| Formula | Space group | Functional | Reflectivity at the dip [%] |
|---|---|---|---|
| YThN2 | R-3m | ML-r²SCAN | 5.5 |